# Learned estimates of DFT results for known or invented materials

When RuPdZnGa in Pmmm is calculated with ML-r²SCAN, the minimum unscreened ħω_p over polarizations is 4.50 eV.

We ran ML-r²SCAN on tetragonal Sr2Ni3RhSn4 in P-4m2 and found that its minimum unscreened ħω_p over polarizations is 2.71 eV.

When orthorhombic IrZn2Sb in Cmc2_1 is calculated with ML-r²SCAN, the minimum unscreened ħω_p over polarizations is 2.61 eV.

We ran ML-r²SCAN on hexagonal Y4ZnGaN2 in P-6m2 and found that its minimum unscreened ħω_p over polarizations is 0.89 eV.